Estimates, from a fitted model

Each compound, then its ML-estimated formation energy [eV per atom]
Sn2FeU5 | -0.21
Ni3NpCs6F22 | -2.7
PoI2 | -0.22
SnTh2Ge2Se2O14 | -2.2
plutonium monocarbide | -0.37
RePu | -0.08
Np2O3 | -3.4
Th11Sm28 | -0.02